Crystal & Space group & Case & Functional & Remark & Result \\
\hline
LiC5H3O4Tb2·H2O & P1 & - & ML-DFT (r2SCAN) & - & shear elastic modulus 30.1 GPa \\
Mg$_2$ZnCaO$_4$ & No. 10 & - & ML-r2SCAN+U & - & bulk modulus K 153 GPa \\
a-SiCaTaO$_x$N$_y$ (Si:Ca:Ta = 64:19:17, O:N = 48:52) & - & - & ML-r2SCAN+rVV10 & a learned potential made the glass & formation energy per atom -2.06 eV atom⁻¹ \\
Br dissolved in Rh at 750 K & - & - & ML-DFT (r2SCAN) & - & grain boundary segregation free energy -1.37 eV \\
Ti3Os5Ga2 & R-3m & (0001) surface & ML-DFT (r2SCAN) & - & WF 4.59 eV \\
barium metagermanate & No. 15 & $\mathrm{N_{Ge}}$ center, in the growth that favours it most & ML-r2SCAN with HSE06 band edges & further charges may be stable & energy of defect formation with the Fermi level at the gap centre 4.18 eV \\
Li$_6$As$_4$Se$_9$ & No. 1 & $\mathrm{Se_{As}}$ center & ML-r2SCAN with HSE06 band edges & further charges may be stable & acceptor level (0/-1) above E$_v$ 0.93 eV \\
a-Ge$_9$Si$_{72}$Te$_{19}$ & - & - & ML-r2SCAN+rVV10 & a learned potential made the glass & Young's modulus (Y) 67 GPa \\